formula  space group  system  theory  remark  result
V3Pt/AlSb (110) metal-semiconductor junction  -  -  ML-r2SCAN  -  interfacial energy γ 0.87 J/m²
non-crystalline Se37Ta33S24Ti6  -  -  ML-r2SCAN with HSE06's shift  a learned potential made the glass; this method failed a lab check  predicted optical band gap Eg from the Tauc plot 2.20 eV
monoclinic Ba4ScV2ZnO10  Pm  -  ML-r2SCAN+U  -  formation energy from the elements -2.96 eV atom⁻¹
hexagonal CaIn2P2  P6_3/mmc  Si atom occupying a P lattice site  ML-r2SCAN with HSE06 band edges  further charges may be stable  transition level ε(0/−1) measured from the VBM 0.00 eV
non-crystalline MgO-TiO2-SiO2 (molar ratio 45:36:19)  -  -  an ML model of a learned potential  -  mass density 3.42 g/cc
tetragonal Ca4Sb2O (001)/zinc-blende AlSb (100)  -  -  ML-r2SCAN+rVV10 with HSE06 band edges  -  VBM of Ca4Sb2O relative to AlSb -0.38 eV
orthorhombic Pb6MoO6(BO3)2  Cmcm  (0 1 0) slab  ML-r2SCAN+rVV10  -  surface energy γ 0.34 J/m²
BaCo on amorphous Al2O3 with 2 O/nm² between them  -  -  ML-r2SCAN  a learned potential made the glass  W_sep (unrelaxed) 2.06 J/m²
trigonal Ta2C (0001)/tetragonal BaO2 (110) interface  -  -  ML-r2SCAN+rVV10 with HSE06 band edges  this method failed a lab check  φBn 1.24 eV
amorphous Ge53As18Ga2S27  -  -  ML-r2SCAN  a learned potential made the glass  εs 20.5
AuAl2 (111)/monolayer BiOCl  -  -  ML-r2SCAN+rVV10  -  Wad (unrelaxed) 0.35 J/m²
rhombohedral Sc6Fe7Ir3Pt2W2  R3m  -  ML-r2SCAN  -  ωp 1.93 eV